Estimates from a network trained on simulations for known or invented materials (not calculations):

crystal & theory & barrier height for holes going from Ba$_2$SnO$_4$ to AlInAs$_2$ [eV] \\
\hline
Ba$_2$SnO$_4$(001) (I4/mmm)/AlInAs$_2$(100) (P$\bar{4}$m2) [zincblende (110)] & ML-r2SCAN+rVV10 with HSE06 band edges & -2.05 \\